Cu$_3$NbTe$_2$Se$_2$ (Cmm2), T/K = 300 | ML-r2SCAN+rVV10 | isotopically pure lattice thermal conductivity: 5.5 W m⁻¹ K⁻¹
SrBiO$_3$ (R3), neutral oxygen vacancy defect, μ_O at the O-rich limit | ML-r2SCAN+rVV10 | E$_{form}$: 1.99 eV
LiSr2CuAs2 (P-6m2) | ML-r2SCANh | ion-clamped dielectric constant: 8.6
(103)-oriented Ag$_4$MnTe$_4$ surface (I-42m) | ML-DFT (r2SCAN) | WF: 5.37 eV